Surrogate-model predictions

I4/mmm TiGa3(001) on P4/mmm CoPt(100)
functional: ML-r²SCAN+rVV10
W_sep: 4.3 J/m2

potassium hexachlorostannate (100) [Fm-3m]/boron(01-12) [R-3m] interface
functional: ML-r²SCAN+rVV10
W_sep: 0.6 J/m2